Estimates from a network trained on simulations for possibly hypothetical materials (not first-principles results)

ML-r2SCAN run on orthorhombic Y3Sr3Sb [Cmcm] finished: sunlight absorbed by an opaque piece = 51 %
ML-r2SCAN run on Be15Ni8Pd4 [Cm] finished: sunlight absorbed by an opaque piece = 37 %
ML-r2SCAN run on tetragonal AgTa2Ti [P4mm] finished: sunlight absorbed by an opaque piece = 38 %
ML-r2SCAN run on hexagonal In3ZnRh2Al3 [P-62m] finished: sunlight absorbed by an opaque piece = 34 %
ML-r2SCAN run on triclinic ZrIn6Ag [P-1] finished: sunlight absorbed by an opaque piece = 28 %
ML-r2SCAN run on VRh2Cu [P4/mmm] finished: sunlight absorbed by an opaque piece = 31 %
ML-r2SCAN run on monoclinic Ga7In8Mg8Ge14 [P21/m] finished: sunlight absorbed by an opaque piece = 33 %
ML-r2SCAN run on trigonal Sn6MgSr2 [P-3m1] finished: sunlight absorbed by an opaque piece = 34 %
ML-r2SCAN run on tetragonal CuSb2Pd18Au3 [I4mm] finished: sunlight absorbed by an opaque piece = 32 %
ML-r2SCAN run on cubic Sr2Th5Co2SiNi [Fm-3] finished: sunlight absorbed by an opaque piece = 41 %
ML-r2SCAN run on monoclinic Ti2Nb3Si9SnAu3 [Pm] finished: sunlight absorbed by an opaque piece = 45 %
ML-r2SCAN run on orthorhombic ZnAg4Mg2 [Cmmm] finished: sunlight absorbed by an opaque piece = 17 %